According to ML-r2SCAN with HSE06 band edges, Sc2Pt on GaAs(001) (remark: this method failed a lab check) has an n-type SBH of 0.34 eV. According to ML-r2SCAN with HSE06 band edges, the Ti₃Ga/AlN(0001) metal-semiconductor junction (remark: this method failed a lab check) has an n-type SBH of 2.80 eV. At the ML-r2SCAN with HSE06 band edges level, NiP on AlGaAs2(001) (remark: this method failed a lab check) shows an n-type SBH of 0.99 eV. At the ML-r2SCAN with HSE06 band edges level, the ScNi/diamond(111) metal-semiconductor junction (remark: this method failed a lab check) shows an n-type SBH of 4.06 eV. According to ML-r2SCAN with HSE06 band edges, the Ta₅B₆/AlP(110) metal-semiconductor junction (remark: this method failed a lab check) has an n-type SBH of 0.62 eV. At the ML-r2SCAN with HSE06 band edges level, the PdGa/β-Ga₂O₃(2̄01) metal-semiconductor junction (remark: this method failed a lab check) shows an n-type SBH of 0.68 eV. At the ML-r2SCAN with HSE06 band edges level, the TiAl₃/BeTe(001) metal-semiconductor junction (remark: this method failed a lab check) shows an n-type SBH of 1.61 eV. According to ML-r2SCAN with HSE06 band edges, the V₃B₂/BeTe(110) metal-semiconductor junction (remark: this method failed a lab check) has an n-type SBH of 1.44 eV. According to ML-r2SCAN with HSE06 band edges, ScPt3 on GaN(000-1) (remark: this method failed a lab check) has an n-type SBH of 0.62 eV. According to ML-r2SCAN with HSE06 band edges, the ZrNi/Si(111) metal-semiconductor junction (remark: this method failed a lab check) has an n-type SBH of 0.35 eV. According to ML-r2SCAN with HSE06 band edges, NiZn on AlAs(001) (remark: this method failed a lab check) has an n-type SBH of 0.88 eV. According to ML-r2SCAN with HSE06 band edges, the PtIn₂/Ga₂AsSb(001) metal-semiconductor junction (remark: this method failed a lab check) has an n-type SBH of 0.20 eV. At the ML-r2SCAN with HSE06 band edges level, the La₂Ni₃/c-BN(110) metal-semiconductor junction (remark: this method failed a lab check) shows an n-type SBH of 2.29 eV. At the ML-r2SCAN with HSE06 band edges level, the WN/6H-SiC(0001) metal-semiconductor junction (remark: this method failed a lab check) shows an n-type SBH of 0.68 eV. According to ML-r2SCAN with HSE06 band edges, the Nb₃Os/SiGe(001) metal-semiconductor junction (remark: this method failed a lab check) has an n-type SBH of 0.54 eV. According to ML-r2SCAN with HSE06 band edges, the CuAl₂/GaN(101̄0) metal-semiconductor junction (remark: this method failed a lab check) has an n-type SBH of 0.79 eV. According to ML-r2SCAN with HSE06 band edges, the Ni/β-Ga₂O₃(2̄01) metal-semiconductor junction (remark: this method failed a lab check) has an n-type SBH of 0.78 eV. According to ML-r2SCAN with HSE06 band edges, the Sn/SiGe(001) metal-semiconductor junction (remark: this method failed a lab check) has an n-type SBH of 0.70 eV. At the ML-r2SCAN with HSE06 band edges level, OsB2 on SiGe(001) (remark: this method failed a lab check) shows an n-type SBH of 0.70 eV. According to ML-r2SCAN with HSE06 band edges, VNi3 on AlGaN2(000-1) (remark: this method failed a lab check) has an n-type SBH of 2.01 eV. According to ML-r2SCAN with HSE06 band edges, the Ba/GaN(101̄0) metal-semiconductor junction (remark: this method failed a lab check) has an n-type SBH of 0.92 eV. At the ML-r2SCAN with HSE06 band edges level, the V₃B₂/CdSe(101̄0) metal-semiconductor junction (remark: this method failed a lab check) shows an n-type SBH of -0.24 eV. At the ML-r2SCAN with HSE06 band edges level, the TiRh₃/Si(001) metal-semiconductor junction, with Ga segregated at the interface (remark: this method failed a lab check) shows an n-type SBH of 0.64 eV. According to ML-r2SCAN with HSE06 band edges, the MgAu/AlN(0001) metal-semiconductor junction (remark: this method failed a lab check) has an n-type SBH of 2.44 eV.